titanium carbide (Ti4C5) (space group I4/m) by ML-DFT (PBEsol) => bulk resistivity at room temperature 20.5 micro-ohm cm
Zn-Co-Bi-Rh compound Zn4Co6Bi15Rh5 (space group P6_3/mcm) by ML-r2SCAN meta-GGA => bulk resistivity at room temperature 106 micro-ohm cm
magnesium rhodium silicide (Mg2Rh3Si) (space group P6_3/mmc) by ML-r2SCAN meta-GGA => bulk resistivity at room temperature 25.1 micro-ohm cm
Zr2CCl2 (space group P-3m1) by ML-r2SCAN meta-GGA => bulk resistivity at room temperature 48 micro-ohm cm
Hf3B2Se (space group P-3m1) by ML-r2SCAN meta-GGA => bulk resistivity at room temperature 26.1 micro-ohm cm
Sc7Ge (space group I4/m) by ML-r2SCAN meta-GGA => bulk resistivity at room temperature 128 micro-ohm cm
yttrium cobalt boride (Y4CoB14) (space group P4/mnc) by ML-r2SCAN meta-GGA => bulk resistivity at room temperature 35.7 micro-ohm cm
MoSi3 (space group R-3m) by ML-r2SCAN meta-GGA => bulk resistivity at room temperature 27.9 micro-ohm cm
La-In-Cu compound LaIn4Cu (space group P-62m) by ML-r2SCAN meta-GGA => bulk resistivity at room temperature 33.3 micro-ohm cm
Ga-Rh compound GaRh3 (space group Pm-3m) by ML-r2SCAN meta-GGA => bulk resistivity at room temperature 21.4 micro-ohm cm
ScSi2 (space group C2/m) by ML-PBEsol with spin–orbit coupling => bulk resistivity at room temperature 28.9 micro-ohm cm
La8Dy7NbInGa7 (space group P6_3mc) by ML-r2SCAN meta-GGA => bulk resistivity at room temperature 239 micro-ohm cm
CoGaH (space group Pnma) by ML-r2SCAN meta-GGA => bulk resistivity at room temperature 26.1 micro-ohm cm
La-Pd-Sn compound La4Pd12Sn (space group Im-3m) by ML-r2SCAN meta-GGA => bulk resistivity at room temperature 25.3 micro-ohm cm
Ba8Y2HfN5 (space group I4/mmm) by ML-r2SCAN meta-GGA => bulk resistivity at room temperature 62 micro-ohm cm
cobalt aluminum antimonide (Co2AlSb) (space group Fm-3m) by ML-DFT (PBEsol) => bulk resistivity at room temperature 15.6 micro-ohm cm
yttrium antimonide (space group Pnma) by ML-r2SCAN meta-GGA => bulk resistivity at room temperature 37.6 micro-ohm cm
dititanium nitride (space group P4_2/mnm) by ML-DFT (PBEsol) => bulk resistivity at room temperature 20.8 micro-ohm cm
lead hafnium rhodium oxide (PbHf4Rh3O8) (space group R-3m) by ML-r2SCAN meta-GGA => bulk resistivity at room temperature 44.6 micro-ohm cm
potassium tantalum selenide (KTa6Se8) (space group P-3) by ML-r2SCAN meta-GGA => bulk resistivity at room temperature 229 micro-ohm cm
Li-Pd compound LiPd5 (space group Pm-3m) by ML-DFT (PBEsol) => bulk resistivity at room temperature 11.6 micro-ohm cm
ytterbium cadmium phosphide (YbCd2P2) (space group P-3m1) by ML-PBEsol with spin–orbit coupling => bulk resistivity at room temperature 42.0 micro-ohm cm
LaGaSi (space group I41md) by ML-PBEsol with spin–orbit coupling => bulk resistivity at room temperature 49 micro-ohm cm
Ti-Ni-Ir-Os compound Ti9Ni3Ir4Os3 (space group P6/mmm) by ML-r2SCAN meta-GGA => bulk resistivity at room temperature 58 micro-ohm cm
HfNbBi2 (space group P21/m) by ML-r2SCAN meta-GGA => bulk resistivity at room temperature 28.5 micro-ohm cm
barium copper arsenide (BaCu3As2) (space group C2/m) by ML-r2SCAN meta-GGA => bulk resistivity at room temperature 52 micro-ohm cm
holmium copper germanide (Ho2CuGe2) (space group P4/mbm) by ML-r2SCAN meta-GGA => bulk resistivity at room temperature 44.3 micro-ohm cm
Ba-Ti-Zn-Rh compound Ba8Ti3Zn6Rh5 (space group P-4m2) by ML-r2SCAN meta-GGA => bulk resistivity at room temperature 118 micro-ohm cm
YAg3B2 (space group P6/mmm) by ML-PBEsol with spin–orbit coupling => bulk resistivity at room temperature 24.0 micro-ohm cm
Hf-In-Pd-Rh compound Hf2InPd7Rh (space group I4/mmm) by ML-r2SCAN meta-GGA => bulk resistivity at room temperature 15.3 micro-ohm cm
Bi2Pd9Se2O4 (space group P6_3/mmc) by ML-r2SCAN meta-GGA => bulk resistivity at room temperature 86 micro-ohm cm
Mg-Ag-Nb compound Mg3Ag3Nb8 (space group Immm) by ML-r2SCAN meta-GGA => bulk resistivity at room temperature 51 micro-ohm cm